triclinic Mn(WO₃)(O₂) (P1) by ML-r2SCAN+U+rVV10 (remark: without LO-TO splitting) => top zone-centre optical mode 936 cm⁻¹
KAg3SnTe2S (P21) by ML-r²SCAN (remark: without LO-TO splitting) => top zone-centre optical mode 273 cm⁻¹
monoclinic CsPbSb (C2/m) by ML-r²SCAN (remark: without LO-TO splitting) => top zone-centre optical mode 153 cm⁻¹
tetragonal Fe₂GaSi (P4/mmm) by ML-r²SCAN (remark: without LO-TO splitting) => top zone-centre optical mode 366 cm⁻¹
monoclinic FePdIn₂O₆ (C2/m) by ML-r2SCAN+U (remark: without LO-TO splitting) => top zone-centre optical mode 641 cm⁻¹
orthorhombic La₂NCl₃ (Ibam) by ML-r2SCAN+U (remark: without LO-TO splitting) => top zone-centre optical mode 556 cm⁻¹
ScIn(AsO4)2 (I-4m2) by ML-r²SCAN (remark: without LO-TO splitting) => top zone-centre optical mode 914 cm⁻¹
Y(CN2)Cl (P21/m) by ML-r²SCAN (remark: without LO-TO splitting) => top zone-centre optical mode 2111 cm⁻¹
monoclinic GaSr₂(OH)₇ (C2/c) by ML-r²SCAN (remark: without LO-TO splitting) => top zone-centre optical mode 3775 cm⁻¹
monoclinic Rb₃CaPb₄ (P2/m) by ML-r²SCAN (remark: without LO-TO splitting) => top zone-centre optical mode 161 cm⁻¹
rhombohedral AlGeTe₃ (R3̄) by ML-r2SCAN+rVV10 (remark: without LO-TO splitting) => top zone-centre optical mode 314 cm⁻¹
SrP6N8 (Imm2) by ML-r²SCAN (remark: without LO-TO splitting) => top zone-centre optical mode 1205 cm⁻¹